Compound	Space group	System	Functional	Vacuum work function [eV]
orthorhombic CaInIr	Pnma, no. 62	(211) face	ML-r2SCAN	3.5